| compound | symmetry | case | theory | remark | result |
|---|---|---|---|---|---|
| Ga₄SiO₈ | C2/m | Agᵢ defect, under the most favorable growth conditions for the defect | ML-r2SCAN with HSE06 band edges | further charges may be stable | formation energy with Fermi level in mid gap 1.41 eV |
| MnAlO3(OH) | Pm | Mn and H on each other's sites, charge: 0 | ML-r2SCAN | - | energy to exchange two nearby atoms 2.70 eV |
| SrGeAsP | I2₁2₁2₁ | Ga_Ge defect | an ML model of the study of a defect (r2SCAN+rVV10, against HSE06's band edges) | further charges may be stable | defect's formation energy in mid-gap, under the growth that favours it 0.27 eV |
| Ba₂CoB₆Se₁₂ | R3̄ | neutral V_Se defect, Se-rich limit | ML-r2SCAN+U | - | defect formation energy 2.11 eV |